Tl2TeO3 (C2/m, no. 12) by ML-r2SCAN+SOC -> valence spin splitting 0.0 meV
AgSbSeO2F6 (P2_1/c, no. 14) by ML-r2SCAN -> hole density of states mass 17 m_e
Zn3GaP4 (Pnma, no. 62) by ML-r2SCAN+rVV10 -> elastic constant (C66) 36 GPa
YSi6 (P41212) by ML-r2SCAN -> lowest plasmon 17 eV
AgNbSiS4 (P-1, no. 2) by ML-r2SCAN -> states at Fermi level 0.17 per eV per atom
Nb2Cu2Al3 (Cc, no. 9) by ML-r2SCAN -> reflectance (633 nm) 52 %
TiN(001)/K-ended KMgF3(001) (cubic perovskite type) interface by ML-r2SCAN+rVV10 (remark: this method failed a lab check) -> contact angle 144 degrees
Se6Mn7 (R-3m, no. 166) by ML-r2SCAN -> cohesive energy 3.7 eV/atom
CaS (Fm-3m, no. 225), fluorine on the sulfur site (F_S) by ML-DD-RSH-CAM (remark: further charges may be stable) -> transition level below conduction band (+1/0) 0.2 eV
Sr2CaZn6 (P6/mmm, no. 191) by ML-r2SCAN -> density 4.6 g/cm³
Rh2TaAl (P4/mmm, no. 123) by ML-r2SCAN -> Poisson ratio 0.29
Sr2SiTe2Se2 (P2_1/m, no. 11) by ML-r2SCAN+rVV10 -> Debye temperature 203 K
InV5N3H (Cm, no. 8) by ML-r2SCAN -> cohesive energy 5.2 eV/atom
NaLaCl4 (Pbcn, no. 60) by ML-r2SCAN+rVV10 -> predicted gap slope with log volume -1.5 eV
Ir(001)/C(001) (diamond structure) interface by ML-r2SCAN+rVV10 (remark: this method failed a lab check) -> contact angle 75 degrees
Ti8Al4Co3Cu4Ir3 (P-4m2) by ML-r2SCAN -> reflectance (450 nm) 52 %
Sc3Rh6Zn2 (Im-3m, no. 229) by ML-r2SCAN -> interband ε2 (0.5 eV) 78
NiSi3Mg2 (P-3m1, no. 164) by ML-r2SCAN -> states at the Fermi level 0.25 per eV per atom
Hf14CuAg (R3m, no. 160) by ML-r2SCAN -> sunlight absorbed by an opaque piece 39 %
Zr2N2Se (P6_3/mmc, no. 194) by ML-r2SCAN -> Young's modulus 201 GPa
Ca11Ge2Sb6O30 (Pnma) by ML-r2SCAN -> Young's modulus 205 GPa
Ca5Ga4P8 (P3, no. 143), at 300 kelvin by ML-r2SCAN -> median lifetime (heat carriers) 12 ps
BeInAlS4 (I-4, no. 82) by ML-r2SCAN shifted to the HSE06 gap -> refractive index at 589 nm (across c) 2.3
Zn4Cd15Ge (P4/mmm, no. 123) by ML-r2SCAN -> wavelength (dip in reflectance) 476 nm